Estimates for ideal, clean interfaces

## Pm-3m TbZn(100) on Fm-3m Co2MnAl(110)
estimated r²SCAN+rVV10 results
work of separation: 3.3 J/m²

## niobium carbide (100) on rubidium azide (101)
estimated r²SCAN+rVV10 results
remark: this method failed a lab check: work of separation
work of separation: 0.6 J/m²

## Pnma SrCaSi(001) on Pmc21 AlGaN2(100) [wurtzite (11-20)]
estimated r²SCAN+rVV10 results
work of separation: 1.3 J/m²

## Pd3Sn(110) on antimony trisulfide (100)
estimated r²SCAN+rVV10 results
remark: this method failed a lab check: work of separation
work of separation: 1.4 J/m²

## YPt3(100) on yttrium fluorosulfide (0001)
estimated r²SCAN+rVV10 results
remark: this method failed a lab check: work of separation
work of separation: 1.4 J/m²

## HfMo2(111) on SrSi6N8(010)
estimated r²SCAN+rVV10 results
remark: this method failed a lab check: work of separation
work of separation: 3.4 J/m²

## thorium monophosphide (100) on cobalt monoboride (110)
estimated r²SCAN+rVV10 results
work of separation: 2.9 J/m²

## tetragonal molybdenum dioxide (100) on gold(110)
estimated r²SCAN+rVV10 results
work of separation: 0.7 J/m²

## V3Sb(110) on dysprosium(10-11)
estimated r²SCAN+rVV10 results
work of separation: 3.4 J/m²

## film of beryllium(0001) on Sr-terminated strontium hafnate (101)
estimated r²SCAN+rVV10 results
remark: this method failed a lab check: a work of adhesion's change between two substrates
work of separation: 1.3 J/m²

## film of Pt3Sn(111) on B-terminated magnesium diboride (0001)
estimated r²SCAN+rVV10 results
remark: this method has passed no lab check, and failed one on pairs that react
work of separation: 3.4 J/m²

## film of chromium(110) on molybdenum mononitride (10−10)
estimated r²SCAN+rVV10 results
remark: this method has passed no lab check, and failed one on pairs that react
work of separation: 3.9 J/m²